Rough figures, taken from calculations and perturbed at random.

For nitrogen hopping between interstitial positions in hcp Co, approximate DFT-r2SCAN gives the Em (3D, upper bound) as about 1.8 eV.
Evaluating the Em (3D, upper bound) for diffusion of the Y_Hf-V_Hf complex in polar orthorhombic HfO2 (net charge -5) (remark: The r2SCAN search in the smaller supercell gave a path whose top lies 0.7 eV above this path's highest saddle in that same cell; The guest and the vacancy have formal charges of one sign, so they may repel, and be kept together only by the definition) with approximate DFT-r2SCAN gives about 4.31 eV.
The approximate DFT-r2SCAN functional places the Em (3D, upper bound) for iron hopping between interstitial positions in 4H-CSi (doubly positive) (remark: At the highest saddle the closed shell isn't the lowest electronic state; If the spin changes on the way, to 4 unpaired electrons, the barrier in r2SCAN could be as low as 2.48 eV; If the spin changes on the way, to 4 unpaired electrons, the barrier in HSE06 could be as low as 2.27 eV; If the spin changes on the way, to 2 unpaired electrons, the barrier in r2SCAN in the smaller cell could be as low as 2.63 eV) at 3.80 eV.
This section concerns Sn migration by the vacancy mechanism in TaN (P-6m2, WC-type, on Ta's site, paired with a vacancy of Ta), whose Em (3D, upper bound) in approximate DFT-r2SCAN is 4.15 eV.
Going by approximate DFT-r2SCAN, the upper limit on E_mig for (0 0 1) in-plane diffusion for diffusion of the In_Ga-V_Ga complex in β-Ga2O3 (triply negative) (remark: The r2SCAN search in the smaller supercell gave a path whose top lies 0.4 eV above this path's highest saddle in that same cell) should be about 2.6 eV.
The approximate DFT-r2SCAN prediction for the Em (3D, upper bound) of sulfur hopping between interstitial positions in rhombohedral FOY (doubly positive) (remark: In r2SCAN a form with the displaced host atom further from the guest, or the host further rearranged, lies up to 0.6 eV below the lowest compact form; In r2SCAN the search met a form with two or more host atoms on other elements' sites, 2.3 eV under the path's top) is about 3.29 eV.
As for argon hopping between interstitial positions in tetragonal OSn (net charge 0) (remark: The lowest form's or the saddle's largest moves, in the smaller cell and then in HSE06, add up to over 0.8 Å, so HSE06's value is less sure), the Em (3D, upper bound) with approximate DFT-r2SCAN comes out at 1.37 eV.
The approximate DFT-r2SCAN data give the Em (3D, upper bound) for Hf migration by the vacancy mechanism in SnO2 (P42/mnm, rutile, on Sn's site, paired with a vacancy of Sn, charge -4) (remark: r2SCAN's barrier changed by -0.36 eV from the smaller supercell to the larger, so it may not be converged in the cell's size) as 3.6 eV.
If approximate DFT-r2SCAN is used for oxygen hopping between interstitial positions in hcp Co, the resulting Em (3D, upper bound) is about 0.9 eV.
The table lists the approximate DFT-r2SCAN Em (3D, upper bound) for hydrogen hopping between interstitial positions in orthorhombic N2OSi2 (singly negative) as about 2.2 eV.
In this work, the Em (3D, upper bound) for carbon hopping between interstitial positions in hexagonal La2O3 (net charge +4) (remark: The lowest form's or the saddle's largest moves, in the smaller cell and then in HSE06, add up to over 0.8 Å, so HSE06's value is less sure) at the approximate DFT-r2SCAN level is about 2.55 eV.
Evaluating the Em (3D, upper bound) for silver hopping between interstitial positions in orthorhombic F3Y (singly positive) with approximate DFT-r2SCAN gives about 1.22 eV.
